Predictions of a model fitted to DFT for real and hypothetical materials:

With ML-r²SCAN, we obtain for sulfur in iridium at 600 K a grain-boundary segregation free energy ΔG_seg of -1.87 eV.

Calculations on iodine in iridium at 500 K with ML-r²SCAN yield a grain-boundary segregation free energy ΔG_seg of -1.82 eV.

Calculations on As in Ir at 500 K with ML-r²SCAN yield a grain-boundary segregation free energy ΔG_seg of -1.15 eV.

With ML-r²SCAN, we obtain for selenium in tantalum at 600 K a grain-boundary segregation free energy ΔG_seg of -1.68 eV.

With ML-r²SCAN, we obtain for magnesium in platinum at 700 K a grain-boundary segregation free energy ΔG_seg of 0.04 eV.

Calculations on manganese in platinum at 650 K with ML-r²SCAN yield a grain-boundary segregation free energy ΔG_seg of 0.09 eV.

With ML-r²SCAN, we obtain for Si in Pd at 850 K a grain-boundary segregation free energy ΔG_seg of -0.92 eV.

With ML-r²SCAN, we obtain for bromine in aluminum at 650 K a grain-boundary segregation free energy ΔG_seg of -1.62 eV.

Calculations on nitrogen in copper at 400 K with ML-r²SCAN yield a grain-boundary segregation free energy ΔG_seg of -0.68 eV.

With ML-r²SCAN, we obtain for zirconium in gold at 700 K a grain-boundary segregation free energy ΔG_seg of -0.19 eV.

With ML-r²SCAN, we obtain for gallium in copper at 500 K a grain-boundary segregation free energy ΔG_seg of -0.23 eV.

With ML-r²SCAN, we obtain for gallium in hexagonal close-packed cobalt at 600 K a grain-boundary segregation free energy ΔG_seg of -0.17 eV.

With ML-r²SCAN, we obtain for iodine in silver at 650 K a grain-boundary segregation free energy ΔG_seg of -0.62 eV.

With ML-r²SCAN, we obtain for osmium in nickel at 850 K a grain-boundary segregation free energy ΔG_seg of -0.15 eV.

Calculations on bromine in nickel at 900 K with ML-r²SCAN yield a grain-boundary segregation free energy ΔG_seg of -1.23 eV.

Calculations on potassium in silver at 650 K with ML-r²SCAN yield a grain-boundary segregation free energy ΔG_seg of -0.81 eV.

Calculations on germanium in tungsten at 600 K with ML-r²SCAN yield a grain-boundary segregation free energy ΔG_seg of -1.51 eV.

Calculations on beryllium in aluminum at 550 K with ML-r²SCAN yield a grain-boundary segregation free energy ΔG_seg of -0.38 eV.

With ML-r²SCAN, we obtain for tellurium in copper at 500 K a grain-boundary segregation free energy ΔG_seg of -0.96 eV.

With ML-r²SCAN, we obtain for sodium in silver at 400 K a grain-boundary segregation free energy ΔG_seg of -0.30 eV.

With ML-r²SCAN, we obtain for strontium in titanium at 550 K a grain-boundary segregation free energy ΔG_seg of -0.49 eV.

With ML-r²SCAN, we obtain for sodium in silver at 600 K a grain-boundary segregation free energy ΔG_seg of -0.25 eV.

Calculations on magnesium in copper at 650 K with ML-r²SCAN yield a grain-boundary segregation free energy ΔG_seg of -0.46 eV.

Calculations on Tl in Ru at 650 K with ML-r²SCAN yield a grain-boundary segregation free energy ΔG_seg of -0.96 eV.

With ML-r²SCAN, we obtain for tantalum in aluminum at 400 K a grain-boundary segregation free energy ΔG_seg of -0.33 eV.

With ML-r²SCAN, we obtain for nitrogen in tungsten at 700 K a grain-boundary segregation free energy ΔG_seg of -2.81 eV.

With ML-r²SCAN, we obtain for iodine in tungsten at 550 K a grain-boundary segregation free energy ΔG_seg of -2.37 eV.

Calculations on Zn in Ta at 500 K with ML-r²SCAN yield a grain-boundary segregation free energy ΔG_seg of -0.80 eV.

Calculations on Br in Mo at 550 K with ML-r²SCAN yield a grain-boundary segregation free energy ΔG_seg of -1.76 eV.

Calculations on oxygen in palladium at 650 K with ML-r²SCAN yield a grain-boundary segregation free energy ΔG_seg of -0.54 eV.

With ML-r²SCAN, we obtain for Tc in Al at 900 K a grain-boundary segregation free energy ΔG_seg of -0.27 eV.